Machine-learning estimates, not calculations

α-Al2O3 (R-3c), Cd_Al-Si_Al complex by surrogate HSE06 => binding energy of the neutral pair 7.27 eV
silicon, Ni at an interstitial site directly beside interstitial F by estimated HSE06 (remark: shallow levels aren't counted) => transition level above valence band (+1/-1) 0.73 eV
monoclinic HfO2, B_Hf-Nb_Hf pair by surrogate HSE06 (remark: shallow levels aren't counted) => transition level above valence band (+1/0) 0.76 eV
4H-SiC (P63mc), Al on C's site next to Ge on Si's site by ML-predicted HSE06 => binding energy (positive if they attract) (between neutral defects) 0.14 eV
alpha-GaN, Ti substituting for Ga beside substitutional Hf on the Ga sublattice by ML-estimated HSE06 => binding energy (positive if they attract) (between neutral defects) 0.18 eV
beta-Ga$_2$O$_3$, complex of P on the O site and a vanadium interstitial by ML-estimated DFT-HSE06 => binding energy (positive if they attract) (Fermi level at mid-gap) 0.7 eV